Surrogate-model predictions

{"formula": "wurtzite AlN", "sg": "P63mc", "case": "first-neighbour pair formed by S occupying one N site and an extra Cl atom between lattice sites", "xc": "ML-HSE06", "binding energy in the neutral charge state [eV]": 2.84}
{"formula": "low quartz (SiO2)", "case": "1NN complex of interstitial H with the Ag_Si substitutional defect", "xc": "ML-estimated HSE06", "binding energy in the neutral charge state [eV]": 6.39}
{"formula": "monoclinic HfO2", "case": "nearest-neighbour pair of the N interstitial and Sc at a site normally held by Hf", "xc": "ML-estimated HSE06", "binding energy of the -4 complex [eV]": -0.44}
{"formula": "SiGe, ordered as zinc blende (the real alloy is random)", "case": "nearest-neighbor pair of a gallium atom occupying a silicon site and carbon at a silicon site", "xc": "ML-predicted HSE06", "binding energy of the -1 complex [eV]": 0.09}